Surrogate-model predictions

Task: estimate the surrogate DFT-HSE06 result for the Co_{i}–Si_{Zn} center in wurtzite ZnO (remark: shallow levels aren't counted).
Answer: (4+/3+) charge transition level above the VBM 0.68 eV